# Predictions of a model fitted to DFT for materials that may not exist (not calculations)

1. In0.375Ga0.625As0.4375Sb0.5625/AlAs0.5625Sb0.4375 on InP(001): ML-HSE06 with spin–orbit coupling (remark: this method failed a lab check) CBM of AlAs0.5625Sb0.4375 relative to In0.375Ga0.625As0.4375Sb0.5625 0.46 eV